# Values estimated by a neural network for known or invented materials (not simulated directly)

When monolayer BiOBr on NiTe2 is calculated with ML-r²SCAN+rVV10, the work per unit area to rigidly separate the interface is 0.24 J/m^2.
When amorphous titanium silicon oxynitride (Ti0.52Si0.48O1.063N0.624) is calculated with ML-r2SCAN (remark: a learned potential made the glass), the ΔEf is -2.19 eV atom⁻¹.
When TiN(001) on Sr-ended SrVO3(001) (cubic perovskite structure) is calculated with ML-r²SCAN+rVV10 (remark: this method failed a lab check), the work of separation is 0.86 J/m^2.
When LaScPd2As2 (space group P-3m1) is calculated with ML-r2SCAN, the formation energy from the elements is -1.26 eV atom⁻¹.
We ran ML-r²SCAN+rVV10 on S3Ga3Te4Se2 (space group Cc) and found that its conduction-band effective mass is 1.24 mₑ.
When amorphous Sr90K10 oxide is calculated with ML-r²SCAN+rVV10 (remark: a learned potential made the glass), the E-modulus is 46.4 GPa.
We ran ML-r2SCAN on Hf2Co (space group P-62m) and found that its ħω_p is 2.55 eV.
We ran ML-r2SCAN on the Ca3Ce2HfN6(010) surface (space group C2/m) and found that its surface energy is 1.26 J/m^2.
When Hf3Pt2Ga (space group P4/mmm) is calculated with ML-r2SCAN, the predicted band gap is 0.00 eV.
When Sr2Si9Ge6P15Ir3 (space group P21/m) is calculated with ML-HSE06, the predicted band gap is 0.96 eV.
When Al4Au8SeS (space group R3) is calculated with ML-r2SCAN, the shear elastic modulus is 24.3 GPa.
We ran ML-r²SCAN+rVV10 on BaSrAgBi (space group F-43m) (at 300 K) and found that its lattice contribution to thermal conductivity in the isotopically pure limit is 0.83 W/m-K.